Formula  Symmetry  Method  Result
SmHfF7  P21/c  ML-r2SCAN  isochoric specific heat at 298 K 0.41 J/(g K)
Zn9Ga18Ni2Pt4  P21/c  ML-r2SCAN  bulk over shear modulus 2.7
Na2Se  Fm-3m  ML-r2SCAN  electron polaron mass 0.31 m_e
MgGeBr4  C2/m  ML-r²SCAN+rVV10 shifted to the HSE06 gap  refractive index at long wavelengths 2.2